## Ge2 Ni1 Rh1 Y1 (space group I-4m2)
ML-DFT (r2SCAN) results
Drude plasma frequency: 4.22 eV

## Ba1 In1 Pt2 Sn1 (space group P21/m)
ML-DFT (r2SCAN) results
Drude plasma frequency: 3.99 eV

## Ag1 Co3 Hf12 Na4 S32 (space group F-43m)
ML-DFT (r2SCAN) results
Drude plasma frequency: 0.67 eV

## La5 Mg7 (space group Cmmm)
ML-DFT (r2SCAN) results
Drude plasma frequency: 2.41 eV

## Zr4Fe5Al (space group P4/mmm)
ML-DFT (r2SCAN) results
Drude plasma frequency: 2.91 eV

## ordered K0.5Li0.5C6 (space group P6/mmm)
ML-DFT (r2SCAN) results
Drude plasma frequency: 4.94 eV

## Y6Si2SbSe3 (space group C2/m)
ML-r2SCAN+rVV10 results
Drude plasma frequency: 3.14 eV

## Ge18 K1 Pt3 Yb6 (space group C2/m)
ML-DFT (r2SCAN) results
Drude plasma frequency: 1.96 eV

## Au4 Ir7 Y1 (space group P-1)
ML-DFT (r2SCAN) results
Drude plasma frequency: 3.14 eV

## In3 Sr3 Zn8 (space group C2/m)
ML-DFT (r2SCAN) results
Drude plasma frequency: 3.97 eV

## Ge3 Ni11 Se2 (space group I4/mmm)
ML-r2SCAN+rVV10 results
Drude plasma frequency: 3.13 eV

## Pt2 Ru1 Y3 (space group Cmmm)
ML-DFT (r2SCAN) results
Drude plasma frequency: 4.95 eV